## Ti₁₃V₄Ga₂CoGe₂ in I4̄m2, No. 119
ML-r²SCAN results
lowest plasmon: 18 eV

## Ca₆Er₆Ta₃Zn₁₇Si₈ in Immm, No. 71
ML-r²SCAN results
lowest plasmon: 14 eV

## Hf₂NiAs in P2₁/m, No. 11
ML-r²SCAN results
lowest plasmon: 19 eV

## Ca₂PdPt₇Ge₃ in P6₃/m, No. 176
ML-r²SCAN results
lowest plasmon: 14 eV

## ZrNi₂Sn in P3₁21, No. 152
ML-r²SCAN results
lowest plasmon: 16 eV

## Eu₃In₆SnSbRh₅ in I4/mmm, No. 139
ML-r²SCAN results
lowest plasmon: 12 eV

## Ca₂AcAlSi₆Rh₅ in P4̄m2, No. 115
ML-r²SCAN results
lowest plasmon: 17 eV

## PdSb₂P in Cm, No. 8
ML-r²SCAN results
lowest plasmon: 17 eV

## Zr₃Nb₆Ni₂Rh₂W₁₀ in P2₁/c, No. 14
ML-r²SCAN results
lowest plasmon: 17 eV

## Sc₃Pd₂Pt in P4/mmm, No. 123
ML-r²SCAN results
lowest plasmon: 11 eV

## ScV2Tl in I4/mmm
ML-r²SCAN results
lowest plasmon: 14 eV

## TaMoIr2 in Pmma
ML-r²SCAN results
lowest plasmon: 13 eV